# ML estimates for possibly hypothetical materials (not simulated directly)

Compound  Space group  Case  Theory  Remark  E(+1/0) - E_VBM [eV]
orthorhombic Ca3SiS  Imma  Al-for-Si substitution (Al_Si)  ML-r2SCAN with HSE06 band edges  further charges may be stable  0.1
orthorhombic cesium sodium phosphide CsNa2P  Pmmn  P vacancy (V_P)  ML-DD-RSH-CAM  further charges may be stable  1.5
tetragonal cadmium gallium telluride CdGa2Te4  I-4  native Te interstitial (Te_i)  ML-r2SCAN with HSE06 band edges  further charges may be stable  0.5
cubic magnesium tin nitride MgSnN2  Fd-3m  N vacancy (V_N)  ML-r2SCAN with HSE06 band edges  further charges may be stable  2.7